Estimates from a network trained on simulations for real and hypothetical materials:

Ca2GaZn (Amm2, #38) by ML-DFT (r2SCAN) => elastic constant (C44) 24 GPa
LaN4Zr2 (Pnma, #62) by ML-DFT (r2SCAN) => elastic constant (C44) 86 GPa
BaNiPtTa3 (Pmc2_1, #26) by ML-DFT (r2SCAN) => elastic constant (C44) 29 GPa
YTaFe6 (P4/mmm) by ML-DFT (r2SCAN) => elastic constant (C44) 62 GPa
Al3Cs2F12Li (R-3m, #166) by ML-DFT (r2SCAN) => elastic constant (C44) 25 GPa
GeNi3V2 (R-3m, #166) by ML-DFT (r2SCAN) => elastic constant (C44) 109 GPa
SrAs3O6 (R-3) by ML-DFT (r2SCAN) => elastic constant (C44) 17 GPa
SrBPO (P63mc) by ML-DFT (r2SCAN) => elastic constant (C44) 47 GPa